Estimated by a model fitted to DFT

1. cubic boron nitride, C–Cl complex (C_B–Cl_i): estimated HSE06 hybrid DFT (remark: shallow levels aren't counted) (2+/+) level relative to the valence band maximum 2.47 eV
2. zirconia (ZrO2) [P21/c], interstitial Co diffusion, monoclinic, doubly positive: ML-predicted r2SCAN meta-GGA migration barrier 3.14 eV
3. wurtzite aluminum nitride, As–Sb complex (As_N–Sb_Al): surrogate HSE06 hybrid DFT (remark: shallow levels aren't counted) (-/2-) level relative to the valence band maximum 5.35 eV
4. In2O3 [Ia-3], Ga migration by the interstitial mechanism, bixbyite, charge +3: ML-predicted r2SCAN meta-GGA migration barrier 0.95 eV